According to ML-r²SCAN, ZnY₂SiC (space group P4/mmm) has an inverse volume compressibility of 98 GPa. At the ML-r²SCAN level, Ca2FePd4Si3 (space group P-4m2) shows an inverse volume compressibility of 113 GPa. At the ML-r²SCAN level, Cr₁₂CuAg₂Se₈S₁₆ (space group F4̄3m) shows an inverse volume compressibility of 73 GPa. At the ML-r²SCAN level, Mg3La4O9 (space group R3) shows an inverse volume compressibility of 120 GPa.